| Compound | Symmetry | Method | Bulk elastic modulus [GPa] |
|---|---|---|---|
| triclinic MoTa₅Ca₄KO₂₀ | #2 | ML-DFT (r2SCAN) | 64 |
| tetragonal PdK₂Si₅S₁₂ | #140 | ML-DFT (r2SCAN) | 12.9 |
| trigonal MnAs₂O₆ | #162 | ML-DFT (r2SCAN) | 153 |
| rhombohedral P₅H₁₁C₅BrNO₃ | #160 | ML-r²SCAN+rVV10 | 18.2 |
| tetragonal Cu₈Al₁₂Sc₁₅Zr₃ | #123 | ML-DFT (r2SCAN) | 94 |
| monoclinic V₃Zr₂Si₄ | #14 | ML-DFT (r2SCAN) | 176 |
| monoclinic Zn₂HgBr₆ | #15 | ML-r²SCAN+rVV10 | 15.1 |
| Sb4CuBa5 | P4/mmm | ML-DFT (r2SCAN) | 31.8 |
| rhombohedral SnLi₆GeSb₆Te₁₄ | #146 | ML-DFT (r2SCAN) | 28.0 |
| orthorhombic Hf₃MgThN₆ | #36 | ML-DFT (r2SCAN) | 199 |
| cubic Ca₁₇Si₁₂ | #217 | ML-DFT (r2SCAN) | 45.2 |
| Li2BeSiSe4 | C2/m | ML-r²SCAN+rVV10 | 36.0 |
| orthorhombic Sc₂TeS₂ | #71 | ML-DFT (r2SCAN) | 55 |
| tetragonal Cu₄BiO₄ | #129 | ML-r²SCAN+rVV10 | 96 |
| Ba2Zr3Zn2Au3 | Imm2 | ML-r²SCAN+rVV10 | 63 |
| cubic Tl₂Pt | #225 | ML-DFT (r2SCAN) | 77 |
| orthorhombic Ir₂Sc₇Se₂ | #44 | ML-DFT (r2SCAN) | 91 |
| cubic InO₂H | #198 | ML-DFT (r2SCAN) | 139 |
| triclinic C₁₃H₁₅F₅OZn | #2 | ML-r²SCAN+U+rVV10 | 12.6 |
| triclinic V₄CaO₁₀ | #2 | ML-DFT (r2SCAN) | 83 |
| Sc2HfB5 | R-3m | ML-DFT (r2SCAN) | 194 |
| monoclinic Pb₂SiSe₄ | #14 | ML-DFT (r2SCAN) | 19.5 |
| triclinic VGaNi₂O₆ | #1 | ML-r²SCAN+U | 187 |
| cubic Sn₆PbGeSe₈ | #225 | ML-r²SCAN+rVV10 | 56 |